Machine-learned estimates follow: all values approximate what the named method would give, and none is a calculation or measurement. Some random noise has been added.

In this work, the relaxed adhesion energy (work per area to split the interface, minimized over which surface keeps the impurity) for RuSi (110) covered first with 10.2 P atoms per square nanometre and then with TiN (001) (remark: not checked against measurements) at the ML-r2SCAN level is about 0.66 J/m2.
The ML-r2SCAN+rVV10 data give the relaxed work of separation for Sc2O3 (110) coated with Ta (110), with C at 3/4 monolayer coverage at the boundary (remark: this method failed a lab check: a work of adhesion's change between two substrates) as 1.1 J/m2.
ML-r2SCAN | Ir (001) bonded to Bi2O3 (010) with C at a dose of 7.5e14 cm^-2 in between (remark: not checked against measurements) | work of adhesion (energy per area to part the interface into relaxed surfaces, leaving the impurity where the energy is lower) | 0.3 J/m2
For substitutional As at the boundary between Si (001) and a film of a-B0.9Hf0.1O1.55 (remark: an idealized interface; a learned potential made the glass), the segregation energy (energy change on moving the dopant from inside the semiconductor to its most stable interface site) at the ML-r2SCAN level of theory is about -0.54 eV.
[ML-r2SCAN] The bulk-to-interface segregation energy for interstitial vanadium where ZrCu5 meets Si (111) (remark: an idealized interface) is -1.3 eV.
When the Pt (111)-on-LiNbO3 (11-20) interface carrying 6.1 Cl atoms per square nanometre (remark: not checked against measurements) is treated with ML-r2SCAN, the relaxed adhesion energy (work per area to split the interface, minimized over which surface keeps the impurity) is about 0.0 J/m2.
Going by ML-r2SCAN+rVV10, the relaxed work of adhesion for TiB (101) covered first with a sheet density of 1.3e15 B atoms per cm² and then with Ta (110) (remark: this method has passed no lab check, and failed one on pairs that react) should be 5.0 J/m2.
In the ML-HSE06 description of an interstitial Zr atom neighboring a substitutional Zr dopant in diamond-cubic Ge, the E_bind (neutral defects, > 0 is attractive) is 1.8 eV.
For a system consisting of the niobium-zinc pair (Nb_i–Zn_Mo) in molybdenite (MoS2) (P63/mmc), the ML-HSE06 pairing energy (neutral pair from neutral constituents, positive = bound) is 2.21 eV.
Note that the ML-HSE06 binding energy (positive if they attract) (between neutral defects) for As on Ge's site next to Sn on Ge's site in diamond-cubic Ge (Fd-3m) is -0.02 eV.
According to ML-HSE06, the complex binding energy (energy cost of separating the pair) for neutral defects for the complex formed by a substitutional Zr impurity at the Zn site and a substitutional Ca impurity at the Zn site in monoclinic ZnGaInO$_4$ (P2/m, compositionally ordered alloy) equals 0.5 eV.
Density functional theory with ML-r2SCAN+rVV10 puts the work of separation for a layer of Cd (0001) on a substrate of CaO (110) with 3.5 F atoms per square nanometre sandwiched between them (remark: this method failed a lab check: a work of adhesion's change between two substrates) at 2.15 J/m2.
Evaluating the pair binding energy for neutral defects (positive means attraction) for As on C's site next to interstitial O in C (Fd-3m) with ML-HSE06 gives about 3.96 eV.
For the vacancy-dopant cluster AsV in diamond cubic Si with an extra Ta atom between lattice sites attached (remark: all defects neutral), the incremental interstitial binding energy expected from ML-HSE06 is about 3.4 eV.
In the ML-r2SCAN description of As occupying one Si site located at the SiGe (001)/V3Si boundary (remark: an idealized interface), the segregation energy (final minus initial energy as the dopant leaves the semiconductor interior for the best interface site) is -1.2 eV.
Density functional theory with ML-HSE06 puts the binding energy (positive if they attract) (between neutral defects) for the platinum-magnesium pair (Pt_i–Mg_Si) in alpha-quartz SiO2 (No. 154) at about 7.04 eV.
